Rough figures, taken from calculations and perturbed at random.

Result for vacancy-assisted diffusion of substitutional S on O sites in aluminum(III) oxide (R-3c, no. 167, corundum, neutral) (remark: At the highest saddle the closed shell isn't the lowest electronic state), approximate r²SCAN level, highest transition state energy for dopant hopping: about 4.85 eV.
If you need the highest transition state energy for dopant hopping for vacancy-assisted diffusion of substitutional C on O sites in magnesium monoxide (Fm-3m, no. 225, rock-salt, neutral, unpaired electrons: 2) (remark: If the spin changes on the way, to 0 unpaired electrons, the barrier in r2SCAN could be as low as 3.45 eV; If the spin changes on the way, to 0 unpaired electrons, the barrier in HSE06 could be as low as 3.22 eV), approximate r²SCAN gives 2.46 eV.
Evaluating the highest transition state energy for dopant hopping for F migration by the vacancy mechanism in GaN (P63mc, wurtzite, on N's site, paired with a vacancy of N, charge +3) (remark: The guest and the vacancy have formal charges of one sign, so they may repel, and be kept together only by the definition) with approximate r²SCAN gives 3.05 eV.
Property: highest transition state energy for dopant hopping; system: Sn migration by the vacancy mechanism in TiO2 (I41/amd, anatase, on Ti's site, paired with a vacancy of Ti, charge -4) (remark: The r2SCAN search in 96 sites also met a path whose top is at only about 2.1 eV); approximate HSE value: 2.41 eV.
For vacancy-assisted diffusion of substitutional Ti on Ta sites in elemental tantalum (Im-3m, no. 229, bcc), we find the approximate r²SCAN highest transition state energy for dopant hopping to be 0.05 eV.
In the approximate HSE description of vacancy-assisted diffusion of substitutional N on O sites in hafnium(IV) oxide (Pca21, no. 29, polar orthorhombic, -1 charge state) (remark: The program warned of excitonic_instability at the lowest form or on the highest hop, so an electronic state may not be the lowest; At the highest saddle the closed shell isn't the lowest electronic state; If the spin changes on the way, to 2 unpaired electrons, the barrier in HSE06 could be as low as 3.03 eV), the highest transition state energy for dopant hopping is 3.06 eV.
Our approximate r²SCAN estimate of the highest transition state energy for dopant hopping for vacancy-assisted diffusion of substitutional P on Te sites in cadmium(II) telluride (F-43m, no. 216, zinc-blende, +1 charge state) is about 1.7 eV.
Entry for vacancy-assisted diffusion of substitutional Sn on W sites in wolfram (Im-3m, no. 229, bcc): approximate r²SCAN highest transition state energy for dopant hopping = 0.34 eV.
The approximate HSE highest transition state energy for dopant hopping for Zn migration by the vacancy mechanism in Al2O3 (C2/m, θ-phase, on Al's site, paired with a vacancy of Al, charge -4) (remark: The guest and the vacancy have formal charges of one sign, so they may repel, and be kept together only by the definition) is about 1.88 eV.
Next is vacancy-assisted diffusion of substitutional Mg on Ta sites in tantalum(III) nitride (P-6m2, no. 187, WC-type), where approximate r²SCAN puts the highest transition state energy for dopant hopping at about 2.04 eV.
Next is vacancy-assisted diffusion of substitutional O on Si sites in carborundum (F-43m, no. 216, 3C, neutral, unpaired electrons: 2) (remark: The search reached its limit of time before it had tried every likely hop, so a lower path is likelier than usual; In r2SCAN the search met a form with two or more host atoms on other elements' sites, 4.7 eV under the path's top; The r2SCAN search in 128 sites also met a path whose top is at only about 6.1 eV; If the spin changes on the way, to 0 unpaired electrons, the barrier in r2SCAN could be as low as 4.90 eV, or lower if opposite spins part; If the spin changes on the way, to 0 unpaired electrons, the barrier in HSE06 could be as low as 5.23 eV, or lower if opposite spins part; In r2SCAN, in the smaller cell, this record's own spin lies at only 5.03 eV at the highest saddle of the path with 0 unpaired electrons), where approximate HSE puts the highest transition state energy for dopant hopping at about 7.42 eV.
In approximate r²SCAN, the highest transition state energy for dopant hopping associated with Ca migration by the vacancy mechanism in La2O3 (P-3m1, hexagonal, on La's site, paired with a vacancy of La, charge -4) (remark: The guest and the vacancy have formal charges of one sign, so they may repel, and be kept together only by the definition) is 1.23 eV.
Modelling vacancy-assisted diffusion of substitutional Nb on Sn sites in tin(IV) oxide (P42/mnm, no. 136, rutile, -3 charge state) with approximate r²SCAN, one finds that the highest transition state energy for dopant hopping is about 3.07 eV.
Q: What is the approximate r²SCAN highest transition state energy for dopant hopping for F migration by the vacancy mechanism in ZrO2 (P21/c, monoclinic, on O's site, paired with a vacancy of O, charge +3) (remark: The guest and the vacancy have formal charges of one sign, so they may repel, and be kept together only by the definition)? A: about 1.10 eV.
With the approximate r²SCAN functional, the highest transition state energy for dopant hopping for vacancy-assisted diffusion of substitutional La on Y sites in yttrium sesquioxide (Ia-3, no. 206, bixbyite, -3 charge state) works out to about 2.50 eV.
